# Properties predicted by machine learning for known or invented materials (not simulated directly)

crystal & space group & functional & result \\
\hline
PuV$_4$O$_{12}$ & Pbcn & ML-DFT-r2SCAN & mean longitudinal optical phonon energy 68.9 meV \\
KSe$_3$ & P$\bar{1}$ & ML-r2SCAN+rVV10 & Young's modulus 21.4 GPa \\